Properties predicted by machine learning for real and hypothetical materials (not simulated directly).

BaCdMgSbP (space group Cmc21) by ML-r2SCAN+rVV10 => hole effective mass mh* 0.43 m₀
AgAuCl₄ (space group C2/c) by ML-r2SCAN+rVV10 => hole effective mass mh* 2.46 m₀
ZnGe₂B₆F₁₈ (space group R3c) by ML-r2SCAN+rVV10 => hole effective mass mh* 14.0 m₀
BeReON₂H (space group R3m) by ML-r2SCAN+rVV10 => hole effective mass mh* 0.62 m₀
BaSrGe₁₂N₁₆O₂ (space group I4̄) by ML-r²SCAN => hole effective mass mh* 4.5 m₀
CuPuBr₆ (space group C2/m) by ML-r2SCAN+rVV10 => hole effective mass mh* 2.53 m₀
KZnRhBr₆ (space group P312) by ML-r2SCAN+rVV10 => hole effective mass mh* 5.4 m₀
C22H32N6O6 (space group P-1) by ML-r2SCAN+rVV10 => hole effective mass mh* 11.3 m₀
AgPbAsS3 (space group R3) by ML-r²SCAN => hole effective mass mh* 1.21 m₀
CaAgCrF6 (space group P-31c) by ML-r2SCAN+U => hole effective mass mh* 9.2 m₀
Rb6Ta9P3N22 (space group C2/c) by ML-r²SCAN => hole effective mass mh* 2.54 m₀
La₂CdO₂S₂ (space group P4₂/nmc) by ML-r²SCAN => hole effective mass mh* 1.29 m₀
ZrCd₃TeSCl₆ (space group C2/m) by ML-r2SCAN+rVV10 => hole effective mass mh* 2.07 m₀
C₁₅H₁₇N₅S₂ (space group P1̄) by ML-r2SCAN+rVV10 => hole effective mass mh* 8.7 m₀
NaSbSeS (space group R3m) by ML-r²SCAN => hole effective mass mh* 0.80 m₀
Rb₂Ca₃Br₈ (space group P3̄m1) by ML-r2SCAN+rVV10 => hole effective mass mh* 4.9 m₀
MnTe6O13 (space group R-3) by ML-r2SCAN+U => hole effective mass mh* 18.3 m₀
BaMnS₂ (space group P4/ncc) by ML-r²SCAN => hole effective mass mh* 2.71 m₀
Rb₂SnAs₂Se₆ (space group P3̄) by ML-HSE06 with spin-orbit coupling where it matters, averaged at 300 K => HSE06 mean hole effective mass mh* 1.56 m₀
Cd₂TeSe (space group P4̄m2) by ML-r2SCAN+rVV10 => hole effective mass mh* 0.58 m₀
Na4Ag2BiS (space group Amm2) by ML-r²SCAN => hole effective mass mh* 0.44 m₀
Bi₂ScS₄Cl (space group C2/m) by ML-r2SCAN+rVV10 => hole effective mass mh* 0.80 m₀
CsLiSrF₄ (space group P2₁/m) by ML-r2SCAN+rVV10 => hole effective mass mh* 5.1 m₀
BaAg₂GeS₄ (space group P3₁21) by ML-r²SCAN => hole effective mass mh* 1.04 m₀
SnTi₂O₅ (space group C2/c) by ML-r²SCAN => hole effective mass mh* 1.31 m₀
Cd₃(AsO₄)₂ (space group P3̄m1) by ML-r²SCAN => hole effective mass mh* 2.39 m₀
TlMnVBr₆ (space group C2) by ML-r2SCAN+U+rVV10 => hole effective mass mh* 1.73 m₀
Bi₄Mn₃FeO₁₂ (space group C2) by ML-r2SCAN+U => hole effective mass mh* 1.75 m₀
CoFe₃Sc₃SnO₁₂ (space group P4̄2m) by ML-r2SCAN+U+rVV10 => hole effective mass mh* 5.0 m₀
NaSrSbTeSe₂ (space group P2) by ML-r2SCAN+rVV10 => hole effective mass mh* 0.75 m₀
LiNi(SeO₄)₂ (space group P3̄) by ML-r2SCAN+U => hole effective mass mh* 4.7 m₀
Si3GeB4O14 (space group C2) by ML-r²SCAN => hole effective mass mh* 6.7 m₀